Surrogate-model predictions

Crystal & Symmetry & System & Method & Remark & Result \\
\hline
m-HfO2 & - & I on O's site next to interstitial F & ML-predicted HSE06 & shallow levels aren't counted & E(0/-2) − E_VBM 5.24 eV \\
ZrO2 & P42/nmc & vacancy-mediated rhenium diffusion, tetragonal, on Zr's site, paired with a vacancy of Zr, charge -1 & ML-r2SCAN & - & migration energy 3.6 eV \\
zinc-blende SiC & - & Al at a site normally held by Si adjacent to one Li atom in an interstitial position & ML-predicted HSE06 & - & neutral-state association energy 2.64 eV \\
HfZrO4 & - & +3 state of mobile interstitial P, ordered ferroelectric & ML-estimated r2SCAN & - & hopping barrier for long-range diffusion 1.4 eV \\